Q: What does ML-r2SCAN+rVV10 with HSE06 band edges give for F-43m ZnS(111)A on P63/mmc MoTe2(0001)?
A: The valence offset (film less substrate) is -0.37 eV.

Task: estimate the ML-r2SCAN+rVV10 with HSE06 band edges result for a NbRuSb(100) [F-43m]/calcium sulfide (100) [Fm-3m] stack.
Answer: valence offset (film less substrate) 2.09 eV

Q: What does ML-r2SCAN+rVV10 with HSE06 band edges give for an antimony selenide (100) [Pnma]/strontium titanate (110) [Pm-3m] stack?
A: The valence offset (film less substrate) is 1.48 eV.

Task: estimate the ML-r2SCAN+rVV10 with HSE06 band edges result for a sodium iodide (110) [Fm-3m]/platinum tetrafluoride (110) [Fdd2] stack.
Answer: valence offset (film less substrate) 1.38 eV

Task: estimate the ML-r2SCAN+rVV10 with HSE06 band edges result for an InGaAs2(112) [P-4m2] [zincblende (110)]/MgAl2C2(0001) [P-3m1] stack.
Answer: valence offset (film less substrate) 0.11 eV

Task: estimate the ML-r2SCAN+rVV10 with HSE06 band edges result for P-3m1 Ge2As2Te5(0001) on P-3m1 CaMg2As2(0001).
Answer: valence offset (film less substrate) -0.37 eV

Q: What does ML-r2SCAN+rVV10 with HSE06 band edges give for a CuBS2(110) [I-42d]/rubidium bromide (100) [Fm-3m] stack?
A: The valence offset (film less substrate) is 0.84 eV.

Task: estimate the ML-r2SCAN+rVV10 with HSE06 band edges result for a magnesium tantalate (100) [P4_2/mnm]/indium phosphide (100) [F-43m] stack, lattice match 2.
Answer: valence offset (film less substrate) -3.15 eV